README: all listed values are machine-learned estimates of what the stated method would give and should not be cited as calculations or measurements. Some random noise has been added.

In this work, the relaxed film-substrate work of separation for Bi(0001) on LaB6(111) (calcium hexaboride structure) with 1.71 ML of Cl where the two meet (remark: this method has passed no lab check, and failed one on pairs that react) at the ML-predicted r2SCAN+rVV10 level is 0.5 J/m2.
For the Rh(111)/CoSi(001) (FeSi structure) junction incorporating a sheet density of 6.3e14 S atoms per cm² (remark: this method has passed no lab check, and failed one on pairs that react), the ML-predicted r2SCAN+rVV10 relaxed interfacial work of separation is 1.3 J/m².
Applied to fluorite-type CaF2(111) covered first with an amount of P equivalent to 0.62 ML and then with Pt(111) (remark: this method failed a lab check: a work of adhesion's change between two substrates), ML-predicted r2SCAN+rVV10 gives the relaxed adhesion energy (work per area to split the interface, minimized over which surface keeps the impurity) as 0.3 J/m².
Going by ML-predicted r2SCAN+rVV10, the relaxed work of separation (impurity left on the energetically preferred surface) for Sc(0001) deposited over B at 1.30 monolayer coverage on sinoite-type Si2N2O(110) (remark: this method failed its lab check) should be about 2.0 J/m2.
Q: What is the ML-predicted r2SCAN relaxed adhesion energy (work per area to split the interface, minimized over which surface keeps the impurity) for the Ag(111)/B-type pentoxide-type Nb2O5(111) interface after the addition of O impurities at 6.9e14 cm⁻² (remark: not checked against measurements)? A: 1.2 J/m2.
In this work, the relaxed adhesion energy (work per area to split the interface, minimized over which surface keeps the impurity) for the interface between Rh(111) and rhombohedral perovskite-type LaAlO3(10-14) containing Cl at a dose of 1.1e15 cm^-2 (remark: not checked against measurements) at the ML-predicted r2SCAN level is about 0.5 J/m2.
Going by ML-predicted r2SCAN+rVV10, the work of separation (relaxed separated slabs minus the joined interface, per unit area, with the impurity on its preferred side) for an interface holding an amount of Mg equivalent to 0.38 ML between Be(0001) and B-ended NbB2(0001) (aluminium diboride structure) (remark: this method has passed no lab check, and failed one on pairs that react) should be 2.6 J/m².
For the Sn(100)/Si-ended 312 MAX-type Ti3SiC2(0001) interface with Al at 2.1 atoms per nm² (remark: not checked against measurements), the relaxed work of separation (impurity left on the energetically preferred surface) at the ML-predicted r2SCAN level of theory is about 0.76 J/m².
Here the work of separation (relaxed, with the impurity staying on whichever surface gives the lower energy) for the Cu(111)/B-ended aluminium diboride-type ZrB2(0001) junction incorporating F at a coverage of 2/3 ML (remark: not checked against measurements) is given by ML-predicted r2SCAN as about 0.3 J/m2.
Checked the ML-predicted r2SCAN work of separation (relaxed separated slabs minus the joined interface, per unit area, with the impurity on its preferred side) for the Os(0001)/B-ended aluminium diboride-type TiB2(0001) interface after the addition of 5.4 atoms/nm² of N (remark: not checked against measurements) and got 2.2 J/m2.
For reference, the ML-predicted r2SCAN+rVV10 impurity-modified work of separation for an interface holding Cl at 1.43 monolayer coverage between Sb(0001) and La2O3(0001) (A-type sesquioxide structure) (remark: this method failed a lab check: a work of adhesion's change between two substrates) is about 0.50 J/m².
When an interface holding 3.9e14 Al atoms per square centimetre between Sr(111) and N-ended Ta2N(-12-11) (ε-Fe2N structure) (remark: this method has passed no lab check, and failed one on pairs that react) is treated with ML-predicted r2SCAN+rVV10, the interfacial work of separation is 2.07 J/m².
Question: For a layer of In(101) on a substrate of rock salt-type NaF(001) with O at 1.08 monolayer coverage sandwiched between them (remark: not checked against measurements), what is the work of separation in ML-predicted r2SCAN? Answer: 0.1 J/m2.
If you need the relaxed separation work (lower of the values for leaving the impurity on the film or on the substrate) for Rh(111) on LaPO4(010) (monazite structure) with B at a coverage of 1/3 ML between them (remark: not checked against measurements), ML-predicted r2SCAN gives 0.6 J/m².
For the relaxed work of separation for Hf-ended aluminium diboride-type HfB2(0001) covered first with 2/3 ML of N and then with Al(111) (remark: not checked against measurements), the ML-predicted r2SCAN value is about 2.5 J/m².
Estimated relaxed adhesion energy (work per area to split the interface, minimized over which surface keeps the impurity) for LiF(110) (rock salt structure) coated with Nb(110), with S at a coverage of 1/4 ML at the boundary (remark: not checked against measurements) (ML-predicted r2SCAN): 0.67 J/m2.
Going by ML-predicted r2SCAN+rVV10, the relaxed work of separation (cost per unit area of detaching the film, with the impurity on the more favourable face) for an overlayer of Ni(111) on LaOBr(001) (matlockite structure) with C at a dose of 5.8e14 cm^-2 at the buried interface (remark: this method failed a lab check: a work of adhesion's change between two substrates) should be 0.5 J/m2.
For reference, the ML-predicted r2SCAN interfacial work of separation for Co(0001)/X1 oxyorthosilicate-type La2SiO5(100) with H at 1/3 monolayer coverage between film and substrate (remark: not checked against measurements) is 0.6 J/m².
